Note: every value here is a machine-learned estimate of the named method's result; none was calculated or measured. Some random noise has been added.

Note that the ML-HSE06 pair binding strength (energy by which the neutral pair lies below its separate neutral constituents) for LaAlO3 (R-3c) in which a vacancy on the Al sublattice has captured a single Pt interstitial is about 9.06 eV.
For a system consisting of Cr at an interstitial site next to Nb at an interstitial site in ZnTe (remark: all defects neutral), the ML-HSE06 binding energy is 2.75 eV.
For the Bi-on-Si substitution directly beside an extra Mo atom between lattice sites in SiC (F-43m), the complex binding energy (sum of the two neutral formation energies minus that of the neutral pair) expected from ML-HSE06 is 0.0 eV.
Modelling the first-neighbour pair formed by Hf occupying one Zn site and Ti at an interstitial site in ZnTe (F-43m) with ML-HSE06, one finds that the defect binding energy (pair and separate parts all uncharged, positive means bound) is 1.3 eV.
Based on ML-HSE06, the defect-pair binding energy (all species neutral, positive for attraction) for F occupying one O site in the first coordination shell of the P_O substitutional defect in GeO2 (P42/mnm) is estimated at 1.8 eV.
Our ML-HSE06 estimate of the complex binding energy (sum of the two neutral formation energies minus that of the neutral pair) for BeO containing Cl at an interstitial site and the P_O substitutional defect as nearest neighbours is about 3.26 eV.
Entry for a defect pair in SrTiO3 (I4/mcm) with interstitial Hf next to interstitial Ti: ML-HSE06 pair binding energy (energy of the isolated neutral defects minus that of the neutral pair) = 0.1 eV.
